Properties predicted by machine learning for known or invented materials:

Calculations on CuNb2O6 [P42/mnm] with ML-r2SCAN+U yield an electron effective mass m* of 5.8 m_0. Calculations on BaCa2Se3 [P-3m1] with ML-r2SCAN+rVV10 yield an electron effective mass m* of 0.43 m_0. Calculations on FrYMnSe3 [Cmcm] with ML-r2SCAN+rVV10 yield an electron effective mass m* of 2.35 m_0. With ML-r2SCAN meta-GGA, we obtain for Sr2Tl2P2IO7 [P3] an electron effective mass m* of 0.91 m_0. Calculations on LuBiI4F2 [P-1] with ML-r2SCAN+rVV10 yield an electron effective mass m* of 0.88 m_0. Calculations on Cs2LiAlCl6 [P1] with ML-r2SCAN meta-GGA yield an electron effective mass m* of 0.55 m_0. Calculations on LiCaSbBr6 [Imm2] with ML-r2SCAN+rVV10 yield an electron effective mass m* of 0.79 m_0. Calculations on InSn(BF4)F2 [C2] with ML-r2SCAN+rVV10 yield an electron effective mass m* of 1.02 m_0. With ML-r2SCAN+rVV10, we obtain for N14F14Si [P-1] an electron effective mass m* of 18.2 m_0. Calculations on CuPdGePN4 [I-4] with ML-HSE06 with spin-orbit coupling where it matters, over all directions yield an electron effective mass m* of 0.59 m_0. Calculations on U3Pd3Sb4 [I-43d] with ML-r2SCAN meta-GGA yield an electron effective mass m* of 3.8 m_0. With ML-r2SCAN meta-GGA, we obtain for TlCdZrF7 [Cmcm] an electron effective mass m* of 1.07 m_0. With ML-r2SCAN meta-GGA, we obtain for Rb3(O2)F2 [Immm] an electron effective mass m* of 7.2 m_0. Calculations on Sb2SiS5 [C2] with ML-r2SCAN+rVV10 yield an electron effective mass m* of 0.60 m_0. Calculations on Li4NiSeO6 [C2] with ML-r2SCAN meta-GGA yield an electron effective mass m* of 0.77 m_0. Calculations on LuVTe4 [I41/amd] with ML-r2SCAN meta-GGA yield an electron effective mass m* of 0.88 m_0.